{"compound": "Sr3Sc2O5Se", "space_group": "P4/mmm", "system": "(101) surface plane", "method": "ML-r2SCAN", "specific surface energy [J m⁻²]": 0.9}
{"compound": "intermetallic W2Fe3Ga", "space_group": "P63/mmc", "system": "(10-10) surface plane", "method": "ML-r2SCAN", "specific surface energy [J m⁻²]": 2.5}